# Machine-learning estimates for known or invented materials (not simulated directly)

Compound & Space group & Theory & Static dielectric constant \\
\hline
Fr3PdH5 & P4/mbm & ML-r2SCAN & 10.7 \\
Rb4Ba2LaPuO10 & Immm & ML-r2SCAN+U and HSE06 & 15.2 \\
Li$_{12}$Al$_3$GaN$_8$ & Ia$\bar{3}$ & ML-r2SCAN & 10.9 \\
Cu2CoSiS4 & I-42m & ML-r2SCAN and PBEsol+U & 11.2 \\
Ca$_2$MgCuSi$_4$O$_{12}$ & C2 & ML-r2SCAN+U and HSE06 & 8.4 \\
AgBiP$_2$S$_6$ & P$\bar{1}$ & ML-r2SCAN and r2SCAN+rVV10 & 25.4 \\
ScInTe3 & R3m & ML-r2SCAN+rVV10 & 15.3 \\
YZnAg2Bi4F19 & P1 & ML-r2SCAN & 20.4 \\
Zr3Al4SiO14 & P-1 & ML-r2SCAN & 15.8 \\
Ca$_2$V$_3$O$_8$ & C2/m & ML-r2SCAN+U and HSE06 & 23.2 \\
Sr$_2$GeS$_8$O$_{28}$ & P$\bar{6}$m2 & ML-r2SCAN and HSE06 & 5.44 \\
KGdO2 & R-3m & ML-HSE06 & 15.4 \\
URh2O6 & C2/c & ML-r2SCAN and r2SCAN+rVV10 & 17.3 \\
SrYInCl$_6$ & P1 & ML-r2SCAN and r2SCAN+rVV10 & 10.2 \\
Bi$_4$MgSe$_7$ & P$\bar{3}$m1 & ML-r2SCAN and r2SCAN+rVV10 & 47.9 \\
ScMoN3 & R3c & ML-r2SCAN & 54.3 \\
NaCoHfS$_3$ & P2$_1$/m & ML-r2SCAN and r2SCAN+rVV10 & 16.8 \\
Y2O2(PbN2) & P6_3/mmc & ML-r2SCAN & 22.9 \\
InAsTe$_3$ & C2/m & ML-r2SCAN and r2SCAN+rVV10 & 28.4 \\
BeZn$_2$CuBi$_5$Se$_7$S$_4$ & P$\bar{4}$2m & ML-r2SCAN and r2SCAN+rVV10 & 41.9 \\
CdAsP & C2 & ML-r2SCAN+rVV10 & 16.3 \\
BaReO$_5$ & R$\bar{3}$c & ML-r2SCAN & 9.4 \\
Zr$_3$Pt$_4$Sb$_2$As$_2$ & I$\bar{4}$2m & ML-r2SCAN & 19.9 \\
YTaO4 & I41md & ML-HSE06 & 42.8 \\